Q: What does ML-r²SCAN give for Ca and Mo on each other's sites in Ca3MoO6 (P21/c) (charge: 0)?
A: The energy to exchange two nearby atoms is 3.77 eV.

Task: estimate the ML-r²SCAN result for Rb and Y on each other's sites in Rb2NaYF6 (Fm-3m) (charge: 0).
Answer: energy to exchange two nearby atoms 2.75 eV

Task: estimate the ML-r2SCAN+rVV10 result for Pb and Ge on each other's sites in PbGe4Si3 (I-42m) (charge: 0).
Answer: energy to exchange two nearby atoms 0.61 eV

Task: estimate the ML-r²SCAN result for Zr and Zn on each other's sites in ZrZn(CO3)(OH) (Pmn21) (charge: 0).
Answer: energy to exchange two nearby atoms 2.40 eV

Task: estimate the ML-r²SCAN result for Hf and B on each other's sites in Hf2Mn5B4 (Fmmm) (charge: 0).
Answer: energy to exchange two nearby atoms 3.96 eV

Q: What does ML-r²SCAN give for Rh and Sn on each other's sites in Sn12Rh3W (R-3) (charge: 0)?
A: The energy to exchange two nearby atoms is 2.31 eV.

Task: estimate the ML-r²SCAN result for Ag and Zn on each other's sites in Ag2ZnGeTe4 (I-4) (charge: 0).
Answer: energy to exchange two nearby atoms 0.20 eV

Q: What does ML-r2SCAN+rVV10 give for Ce and Ho on each other's sites in Rb3CeHo2Te6 (C2/m) (charge: 0)?
A: The energy to exchange two nearby atoms is 0.00 eV.